Properties predicted by machine learning for possibly hypothetical materials

Crystal; Symmetry; Functional; Remark; Result
BaAl4S; P4/mmm; ML-r2SCAN; -; ħω_p 3.93 eV
zirconium lanthanum titanium oxide glass (Zr₀.₇₇La₀.₁₃Ti₀.₁O₁.₉₃₅); -; ML-r2SCAN; a learned potential made the glass; static relative permittivity εr 24.3
P6₃/mmc C (0001)/Cmc2₁ Si₂N₂O (110) Schottky contact; -; ML-r²SCAN+rVV10 with HSE06 band edges; this method failed a lab check; Ec − EF at the interface 3.74 eV
film of R3̄c AlF₃ (101̄4) on Fd3̄m MgAl₂O₄ (111); -; ML-r²SCAN+rVV10 with HSE06 band edges; -; Ev(AlF₃) - Ev(MgAl₂O₄) -4.48 eV